Estimates, from a fitted model

The ML-estimated lattice constant a of F4̄3m Sc₂PPb is 4.222 ångströms.
Co₁₂P₅ [I4/m] has an ML-estimated lattice constant a of 9.73 Å at room temperature.
Typical value at room temperature, ML-estimated lattice constant a of As₀.₂CeCuSb₁.₈ (P4/nmm): 4.29 Å
> what's the room-temperature ML-estimated lattice constant a of Pb₀.₇₁Sb₀.₂₉Te (Fm3̄m)?
7.19 ångströms
By comparison, the ML-estimated a-axis lattice constant of Ba₀.₈₄Mg₀.₁₆Cl₂ (Fm3̄m) is 8.30 Å.
Actually the ML-estimated a-axis length of Sr₃NiAu₅ (I4/mcm) is 7.4 Å.
Likewise, Mn₃AgN₀.₇₉₂O₀.₀₈₈ [Pm3̄m] possesses an ML-estimated a lattice parameter of 4.053 Å.
In MoSe₁.₆₁S₀.₃₉ [P6₃/mmc], ML-estimated lattice constant a is 3.451 Å.